As for HfMg<sub>2</sub>S<sub>6</sub>Sn, its ML-estimated band gap is 1.67 eV.

As for CoGaSn2, its ML-estimated bulk modulus is 130 GPa.

As for ZnLi2GeTe4, its ML-estimated band gap is 0.11 eV.

As for Fe<sub>1.77</sub>Mg<sub>0.23</sub>SiO<sub>4</sub>, its ML-estimated bulk modulus is 120 GPa.

As for Ge0.96Ti0.04Te, its ML-estimated band gap is 0.30 eV.

As for CaGeZn, its ML-estimated Debye temperature Θ_D is 393 K.

As for H<sub>2</sub>Mg<sub>2</sub>O<sub>9</sub>SeW, its ML-estimated bulk modulus is 70 GPa.

As for BaCa3Ti4O12, its ML-estimated volume per atom is 11.18 Å³.

As for NiPS<sub>2.82</sub>Se<sub>0.18</sub>, its ML-estimated refractive index is 2.79.

As for InNdPt<sub>2</sub> (Fm-3m, #225), its ML-estimated lattice constant a is 5.583 Angstrom.

As for Ba2BiBrO3, its ML-estimated volume per atom is 23.1 Å³.

As for LaPb<sub>6</sub>Br<sub>0.1</sub>Cl<sub>0.9</sub>O<sub>7</sub> (C2/m, #12), its ML-estimated band gap is 2.73 eV.